Machine-learning estimates, not calculations

Formula & Symmetry & Case & Method & Result \\
\hline
sapphire (Al$_2$O$_3$) & - & complex of Cu replacing Al and the O vacancy & estimated HSE & binding energy (positive if they attract) (between neutral defects) 5.41 eV \\
diamond cubic Si & Fd-3m & Ag on Si's site next to interstitial C & ML-estimated HSE & binding energy (positive if they attract) (Ag_Si(-1) + C_i(0) → Ag_Si–C_i(-1)) 1.6 eV \\